Rough figures, taken from calculations and perturbed at random.

Using approximate r2SCAN meta-GGA, we find that the top of the highest hop in which the guest moves for migration of the C_Ge–Vac_Ge pair in germanium (Ge) (Fd-3m, no. 227, diamond-cubic, neutral) (remark: The final single points moved r2SCAN's barrier by -0.16 eV, so it depends on the k-points, or on which electronic state a run finds; At the lowest form or the saddle a carrier is only weakly bound, and spreads over much of the supercell) is 1.66 eV.
This section concerns F migration by the vacancy mechanism in Ga2O3 (C2/m, β-phase, on O's site, paired with a vacancy of O, charge +3) (remark: The guest and the vacancy have formal charges of one sign, so they may repel, and be kept together only by the definition), whose top of the highest hop in which the guest moves in approximate r2SCAN meta-GGA is 1.34 eV.
With the approximate HSE06 hybrid DFT functional, the top of the highest hop in which the guest moves for Sc migration by the vacancy mechanism in MgO (Fm-3m, rock-salt, on Mg's site, paired with a vacancy of Mg, charge -1) works out to 3.04 eV.
At the approximate r2SCAN meta-GGA level, the top of the highest hop in which the guest moves for Se migration by the vacancy mechanism in AlAs (F-43m, zinc-blende, on As's site, paired with a vacancy of As, charge -2) is about 2.11 eV.
For the top of the highest hop in which the guest moves of Ru migration by the vacancy mechanism in TiC (Fm-3m, rock-salt, on Ti's site, paired with a vacancy of Ti) (remark: The search reached its limit of time before it had tried every likely hop, so a lower path is likelier than usual; The C atoms round a vacancy of Ti can bond to each other in many ways, of which a search meets only some), approximate r2SCAN meta-GGA yields about 5.22 eV.
For migration of the Be_Al–Vac_Al pair in aluminum oxide (Al2O3) (C2/m, no. 12, θ-phase, -4 charge state) (remark: The guest and the vacancy have formal charges of one sign, so they may repel, and be kept together only by the definition), approximate r2SCAN meta-GGA gives the top of the highest hop in which the guest moves as about 2.00 eV.
For migration of the Si_Ti–Vac_Ti pair in titania (TiO2) (P4_2/mnm, no. 136, rutile, -4 charge state), the top of the highest hop in which the guest moves at the approximate HSE06 hybrid DFT level of theory is about 1.9 eV.
Our approximate HSE06 hybrid DFT estimate of the top of the highest hop in which the guest moves for migration of the Si_Hf–Vac_Hf pair in hafnia (HfO2) (P2_1/c, no. 14, monoclinic, -4 charge state) is about 4.01 eV.
The value we adopt for the approximate r2SCAN meta-GGA top of the highest hop in which the guest moves of Sc migration by the vacancy mechanism in Ga2O3 (C2/m, β-phase, on Ga's site, paired with a vacancy of Ga, charge -3) (remark: r2SCAN's barrier changed by -0.47 eV from the smaller supercell to the larger, so it may not be converged in the cell's size) is 2.09 eV.
The top of the highest hop in which the guest moves that approximate r2SCAN meta-GGA assigns to Si migration by the vacancy mechanism in Ni (Fm-3m, fcc, on Ni's site, paired with a vacancy of Ni) is about 0.9 eV.
Approximate HSE06 hybrid DFT | S migration by the vacancy mechanism in Al2O3 (R-3c, corundum, on O's site, paired with a vacancy of O, charge +2) | top of the highest hop in which the guest moves | 2.7 eV
Next is migration of the Se_S–Vac_S pair in zinc sulphide (ZnS) (F-43m, no. 216, zinc-blende, +2 charge state), where approximate HSE06 hybrid DFT puts the top of the highest hop in which the guest moves at about 1.5 eV.
Within approximate HSE06 hybrid DFT, the top of the highest hop in which the guest moves for migration of the N_O–Vac_O pair in stannous oxide (SnO) (P4/nmm, no. 129, tetragonal, -1 charge state) (remark: In r2SCAN, at the highest saddle, a mostly filled level lies 0.15 eV above the host's conduction edge, so with that method's gap the defect may not hold this charge there) comes to 1.97 eV.
